Output of a DFT surrogate for possibly hypothetical materials (not simulated directly).

We ran ML-r2SCAN+rVV10 with HSE06 band edges on a tetragonal FeNi(100)/trigonal SrMg2N2(10-11) Schottky contact (remark: this method failed a lab check) and found that its electron barrier is 1.23 eV. When a fcc Pt(100)/orthorhombic PtO2(100) Schottky contact is calculated with ML-r2SCAN+rVV10 with HSE06 band edges (remark: this method failed a lab check), the electron barrier is 0.93 eV. When Fm-3m Al(100) on Pm-3m Na3OCl(100) is calculated with ML-r2SCAN+rVV10 with HSE06 band edges (remark: this method failed a lab check), the electron barrier is 0.12 eV. We ran ML-r2SCAN+rVV10 with HSE06 band edges on P63/mmc Pt2Si3(0001) on R-3m RbLuS2(0001) (remark: this method failed a lab check) and found that its electron barrier is 3.03 eV. We ran ML-r2SCAN+rVV10 with HSE06 band edges on a rock-salt LaBi(100)/orthorhombic BaPdS2(110) Schottky contact (remark: this method failed a lab check) and found that its electron barrier is 0.08 eV. When Cmcm ZrSi2(010) on R-3m B6O(0001) is calculated with ML-r2SCAN+rVV10 with HSE06 band edges (remark: this method failed a lab check), the electron barrier is 0.19 eV. We ran ML-r2SCAN+rVV10 with HSE06 band edges on a cubic TiN(100)/cubic PbS(100) Schottky contact (remark: this method failed a lab check) and found that its electron barrier is -0.74 eV. We ran ML-r2SCAN+rVV10 with HSE06 band edges on a tetragonal Nb3B2(100)/hexagonal AlN(11-20) Schottky contact (remark: this method failed a lab check) and found that its electron barrier is 2.48 eV. When a monoclinic NbTe2(20-1)/cubic Bi4Si3O12(110) Schottky contact is calculated with ML-r2SCAN+rVV10 with HSE06 band edges (remark: this method failed a lab check), the electron barrier is 2.26 eV. When a hexagonal MnBi(10-10)/cubic GaAs(110) Schottky contact is calculated with ML-r2SCAN+rVV10 with HSE06 band edges (remark: this method failed a lab check), the electron barrier is 0.71 eV. We ran ML-r2SCAN+rVV10 with HSE06 band edges on Fddd TiSi2(111) on P21/c La2SiO5(100) (remark: this method failed a lab check) and found that its electron barrier is 2.48 eV. We ran ML-r2SCAN+rVV10 with HSE06 band edges on Im-3m Cr(100) on P63mc AlN(11-20) (remark: this method failed a lab check) and found that its electron barrier is 2.51 eV.